{"formula": "GaH16OSSe6", "sg": "P2_1", "xc": "ML-r²SCAN+rVV10", "theoretical density [g cm⁻³]": 2.6}
{"formula": "FeHf4Mn", "sg": "Cmmm", "xc": "ML-r2SCAN", "theoretical density [g cm⁻³]": 13}
{"formula": "BHO3Zn", "sg": "P2_1/c", "xc": "ML-r2SCAN", "theoretical density [g cm⁻³]": 3.8}
{"formula": "CsF4Y", "sg": "Cmcm", "xc": "ML-r2SCAN", "theoretical density [g cm⁻³]": 3.8}
{"formula": "AlZrO2N", "sg": "Pna21", "xc": "ML-r2SCAN", "theoretical density [g cm⁻³]": 4.9}
{"formula": "Co3NiS4", "sg": "P1", "xc": "ML-r²SCAN+rVV10", "theoretical density [g cm⁻³]": 5.0}
{"formula": "LiPaTiO5", "sg": "C2/c", "xc": "ML-r2SCAN", "theoretical density [g cm⁻³]": 5.2}
{"formula": "GaN2W3", "sg": "R-3m", "xc": "ML-r2SCAN", "theoretical density [g cm⁻³]": 15}